Surrogate-model predictions

estimated HSE06 gives substitutional Cu on the Si sublattice diffusing with a Si vacancy carrying total charge +1 in SiC (P63mc) (4H) a migration barrier of 4.63 eV.

ML-estimated HSE06 gives the Ru interstitial with charge +1 in monoclinic HfO2 an activation energy for migration of 3.21 eV.